Machine-learning estimates, not calculations

Within estimated r2SCAN+rVV10, a NaBiO3(0001)/RbO(011) stack is found to have an ideal work of separation (W_sep) of 0.8 J m⁻².
a Tc(10-10)/tetragonal MoO2(101) stack was studied in estimated r2SCAN+rVV10, where its ideal work of separation (W_sep) equals 2.9 J m⁻².
Within estimated r2SCAN+rVV10, Pnma BiF3(101) on P63mc CdS(10-10) is found to have an ideal work of separation (W_sep) of 0.6 J m⁻².
Within estimated r2SCAN+rVV10, the BaO-ended BaZrO3(001)/Pt3Sn(111) interface (remark: this method failed a lab check: a work of adhesion's change between two substrates) is found to have a separation work of 0.9 J m⁻².
a cubic NbN(100)/Ta3Al2C(100) stack was studied in estimated r2SCAN+rVV10, where its ideal work of separation (W_sep) equals 3.8 J m⁻².
Within estimated r2SCAN+rVV10, a fcc Co(110)/Ti2O3(11-20) stack is found to have an ideal work of separation (W_sep) of 2.8 J m⁻².
a LaCu2(0001)/V2AlC(0001) stack was studied in estimated r2SCAN+rVV10, where its ideal work of separation (W_sep) equals 3.7 J m⁻².
Within estimated r2SCAN+rVV10, a Gd2BiO2(001)/PtSe2(0001) stack is found to have an ideal work of separation (W_sep) of 2.2 J m⁻².
a FeB(001)/Ba2TiO4(010) stack was studied in estimated r2SCAN+rVV10 (remark: this method failed a lab check: work of separation), where its ideal work of separation (W_sep) equals 0.7 J m⁻².
Within estimated r2SCAN+rVV10, a CaZn2As2(10-11)/Cu2MgSiSe4(010) stack is found to have an ideal work of separation (W_sep) of 0.5 J m⁻².
a CoPt(101)/Mo2C(101) stack was studied in estimated r2SCAN+rVV10, where its ideal work of separation (W_sep) equals 3.7 J m⁻².
Within estimated r2SCAN+rVV10, a BaBr2(001)/Ba2ZnN2(001) stack is found to have an ideal work of separation (W_sep) of 0.6 J m⁻².
a Sb2Te(0001)/Ta2Ni(110) stack was studied in estimated r2SCAN+rVV10, where its ideal work of separation (W_sep) equals 2.9 J m⁻².
Fd-3m Fe3O4(100) on I4/mcm TlInSe2(211) was studied in estimated r2SCAN+rVV10 (remark: this method failed a lab check: work of separation), where its ideal work of separation (W_sep) equals 0.6 J m⁻².
Within estimated r2SCAN+rVV10, a NdMg2(111)/CsBr(110) stack (remark: this method failed a lab check: work of separation) is found to have an ideal work of separation (W_sep) of 0.4 J m⁻².
Within estimated r2SCAN+rVV10, a PdCoO2(0001)/ferroelectric orthorhombic HfO2(100) stack (remark: this method failed a lab check: work of separation) is found to have an ideal work of separation (W_sep) of 2.2 J m⁻².
a ZrNi3(0001)/WSi2(110) stack was studied in estimated r2SCAN+rVV10, where its ideal work of separation (W_sep) equals 4.4 J m⁻².
Within estimated r2SCAN+rVV10, Fm-3m Cs2SnCl6(100) on Pm-3m K3OI(100) is found to have an ideal work of separation (W_sep) of 0.5 J m⁻².
a HoTl(100)/NdPt2(100) stack was studied in estimated r2SCAN+rVV10, where its ideal work of separation (W_sep) equals 3.6 J m⁻².
a Ni3P(110)/Mg2Si(110) stack was studied in estimated r2SCAN+rVV10 (remark: this method failed a lab check: work of separation), where its ideal work of separation (W_sep) equals 2.1 J m⁻².
a Cs(110)/BaCeO3(001) stack was studied in estimated r2SCAN+rVV10 (remark: this method failed a lab check: work of separation), where its ideal work of separation (W_sep) equals 0.5 J m⁻².
Within estimated r2SCAN+rVV10, a TaNi2(001)/PtS2(0001) stack (remark: this method failed a lab check: work of separation) is found to have an ideal work of separation (W_sep) of 2.1 J m⁻².
a Nb4O5(100)/Y2BiO2(101) stack was studied in estimated r2SCAN+rVV10, where its ideal work of separation (W_sep) equals 2.6 J m⁻².
Within estimated r2SCAN+rVV10, an YGe3(010)/Sr2NI(0001) stack (remark: this method failed a lab check: work of separation) is found to have an ideal work of separation (W_sep) of 0.5 J m⁻².
Within estimated r2SCAN+rVV10, an Y3Ge5(010)/Rh(100) stack is found to have an ideal work of separation (W_sep) of 4 J m⁻².
a ZnAs(100)/hexagonal CdSe(11-20) stack was studied in estimated r2SCAN+rVV10, where its ideal work of separation (W_sep) equals 0.6 J m⁻².
a NiAl(110)/SrSnO3(001) stack was studied in estimated r2SCAN+rVV10 (remark: this method failed a lab check: work of separation), where its ideal work of separation (W_sep) equals 2.1 J m⁻².
Within estimated r2SCAN+rVV10, Im-3m Li(111) on R-3m RbSmSe2(0001) (remark: this method failed a lab check: work of separation) is found to have an ideal work of separation (W_sep) of 0.3 J m⁻².
Within estimated r2SCAN+rVV10, a Co2B(110)/Ag(100) stack is found to have an ideal work of separation (W_sep) of 2.9 J m⁻².
P21/c Pt5Se4(001) on P63/mmc V2GaC(0001) was studied in estimated r2SCAN+rVV10, where its ideal work of separation (W_sep) equals 3.4 J m⁻².
I-4 Ti3Ge(110) on P63mc AlN(10-10) was studied in estimated r2SCAN+rVV10 (remark: this method failed a lab check: work of separation), where its ideal work of separation (W_sep) equals 2.7 J m⁻².
a Nb2Se3(10-1)/Lu2Ti2O7(110) stack was studied in estimated r2SCAN+rVV10 (remark: this method failed a lab check: work of separation), where its ideal work of separation (W_sep) equals 0.8 J m⁻².